Properties predicted by machine learning for real and hypothetical materials (not simulated directly):

ML-r2SCAN+rVV10 with HSE06 band edges run on hexagonal TaS2(0001) contact on rhombohedral GeTe(11-20) (remark: this method failed a lab check) finished: electron barrier = 0.8 eV
ML-HSE06+SOC run on junction between In0.1875Ga0.8125As0.25Sb0.75 and In0.6875Ga0.3125As0.9375Sb0.0625, coherently strained to (001)-oriented GaSb (remark: this method failed a lab check) finished: electron barrier from the first layer into the second = -0.5 eV
ML-r2SCAN+rVV10 with HSE06 band edges run on F-43m SiC(110) on Ama2 Sr2SnS4(100), fit 2 finished: valence offset (film less substrate) = 0.9 eV
ML-r2SCAN run on YDyO2(O2) in Cm finished: electronic permittivity = 3.9
ML-r2SCAN run on cubic Pt in Fm-3m, No. 225, isolated Sn solute atom finished: heat of solution from its element = -1.4 eV
ML-r2SCAN on a learned potential's paths run on rhombohedral InCdTe2 in R-3m, No. 166, Te vacancy diffusion, path: the easiest finished: migration barrier = 1.1 eV
ML-r2SCAN run on Ge0.37S0.24Ta0.23Te0.16 glass (remark: a learned potential made the glass) finished: static dielectric constant = 21
ML-r2SCANh run on rhombohedral HfCdO3 in R3c, No. 161 finished: electronic permittivity = 4.4
ML-r2SCAN+rVV10 with HSE06 band edges run on ilmenite-type CaSnO3(01-12) on top of rhombohedral CuGaO2(11-20) finished: valence offset (film less substrate) = -2.4 eV
ML-r2SCAN with hybrid band edges run on Zr0.6Be0.4O1.16N0.29/GaN gate stack (remark: a learned potential made the glass; this method failed a lab check) finished: electron barrier = 1.1 eV
ML-r2SCAN+rVV10 with HSE06 band edges run on Pd(111) contact to single-layer arsenene (remark: this method failed a lab check) finished: electron barrier = 1.0 eV
ML-r2SCAN with HSE06 band edges run on film of Y2C on Si(111), with Ca segregated at the interface (remark: this method failed a lab check) finished: electron barrier = 0.4 eV
ML-r2SCAN run on MnTa on a HfO2 substrate (remark: a learned potential made the glass; this method failed a lab check) finished: effective work function = 3.8 eV
ML-r2SCAN run on triclinic In4Nd3AcO12 in P1, No. 1 finished: hole mass = 2.0 m_e
an ML model of the study of adsorption in HSE06+D4 (starting from r2SCAN's structures) run on CsNaGa2O4 in R-3m, (01-18) surface finished: adsorption energy of H by HSE06+D4 = 0.1 eV
ML-r2SCAN run on V4Zn2Pt3 in I4/mmm finished: shear modulus = 75 GPa
ML-r2SCAN+rVV10 run on Ga2Te3 in P42/n finished: formation energy = -0.3 eV/atom
ML-r2SCAN run on monoclinic Mo7HfC12 in Cm, No. 8, (0 1 1) face finished: surface energy = 2.5 J/m2
ML-r2SCAN run on trigonal Al2Pt3Mn in P-3m1, No. 164 finished: shear modulus = 39 GPa
ML-r2SCAN with HSE06 band edges run on hexagonal Hf2N2O in P6_3/mmc, No. 194, N interstitial, in the growth that favours it most (remark: further charges may be stable) finished: formation energy with Fermi level in mid gap = 4.3 eV
ML-r2SCAN run on rhombohedral Ni4Co2Ca3 in R-3, No. 148 finished: bulk modulus = 81 GPa
ML-r2SCAN with HSE06 band edges run on orthorhombic MgCaSi in Pnma, No. 62, Ca interstitial, in the growth that favours it most (remark: further charges may be stable) finished: formation energy with Fermi level in mid gap = 3.8 eV
ML-HSE06 run on cubic Rh4HgScS8 in F-43m, No. 216 finished: estimated band gap = 0.0 eV
ML-HSE06 run on Lu3BiO6 in R-3 finished: electronic permittivity = 4.3